Estimated by a model fitted to DFT

| Formula | Method | Remark | W_sep [J/m2] |
|---|---|---|---|
| Pd4Se (001) (P-421c) on a RbF (100) (Fm-3m) substrate | ML-estimated r2SCAN+rVV10 | this method failed a lab check: work of separation | 0.56 |
| CuAu3 (111) (Pm-3m) on an Al (100) (Fm-3m) substrate | ML-estimated r2SCAN+rVV10 | - | 2.68 |
| NdSe (100) (Fm-3m) on a HfIr3 (100) (Pm-3m) substrate | ML-estimated r2SCAN+rVV10 | - | 3.1 |
| Sr(111) on WSi-ended W5Si3(110) (W5Si3 structure) | ML-estimated r2SCAN+rVV10 | this method has passed no lab check, and failed one on pairs that react | 2.06 |
| KErS2 (0001) (R-3m) on a BaTiO3 (100) (P4mm) substrate | ML-estimated r2SCAN+rVV10 | - | 0.59 |
| LiZn (110) (Fd-3m) on a TaN (11-20) (P-62m) substrate | ML-estimated r2SCAN+rVV10 | - | 2.16 |
| MoO2 (101) (P42/mnm) on a Na3P (0001) (P63/mmc) substrate | ML-estimated r2SCAN+rVV10 | this method failed a lab check: work of separation | 0.96 |
| Zr5Ge3 (10-10) (P63/mcm) on a NbP (001) (I41md) substrate | ML-estimated r2SCAN+rVV10 | - | 4.23 |